Estimates from a network trained on simulations for real and hypothetical materials:

1. BaC2 (space group Cmcm), (001) surface plane: ML-r²SCAN surface energy 0.36 J/m2
2. Cu2Cr (space group Cmmm): ML-r²SCAN bulk modulus 136 GPa
3. Rh4IrIn5 (space group P4/mmm): ML-r²SCAN (remark: without LO-TO splitting) top optical phonon 213 cm-1
4. Cs3GdSb2O6 (space group P-3m1): ML-r²SCAN, averaged at 300 K, over all directions mean hole mass 1.28 mₑ